Estimates, from a fitted model

For each compound: ML-estimated enthalpy of formation ΔH_f [eV/atom]; ML-estimated Young's modulus [GPa]; ML-estimated thermal conductivity [W/mK]; ML-estimated volume per atom [Å³ per atom]
Na2Se3: -0.77, 28.3, 1.03, 25
Hf5In3: -0.30, 133, 5.8, 22
TlCsSe [Pnma]: -0.9, 18.8, 0.427, 38
ErW2Ge: -0.30, 200, 10.4, 17.9
Nd2Ta: 0.07, 59, 8.5, 28
La4Si3: -0.75, 76, 1.19, 28
V2Mo2O11: -2.1, 84, 4.01, 13.4
P2O: -0.9, 35.3, 13.3, 19.5
Cs2Si3Te2PbO14: -2.1, 92, 1.65, 16.0
Ni4Ge3: -0.31, 178, 15.1, 12.8
K2.96Rb0.04N: 0.09, 10.1, 1.78, 41
CuGe: 0.00, 123, 53, 15.1
Nb3As2: -0.65, 220, 6.7, 17.2
Rb4Sn2HgCl14: -1.6, 16.9, 0.63, 29
Sn2Bi2O7 [Fd-3m]: -1.7, 205, 2.83, 13.3
Pb2CO5: -1.3, 63, 1.39, 13.9
KNaTe3O10: -1.4, 111, 3.06, 14.0
Nb6Pd7 [R-3m]: -0.34, 185, 19.7, 16.0
KAg2Te2: -0.48, 24.3, 4.21, 29
MoO2.7Cl0.3: -1.9, 69, 4.12, 14.7
K3Nd2B3Te3S6: -1.2, 35.0, 1.01, 27
Li2Al: -0.13, 48.7, 38.5, 17.1
PrAgF4: -3.3, 69, 1.23, 14.9
GaICl6 [P21]: -0.8, 14.0, 0.87, 30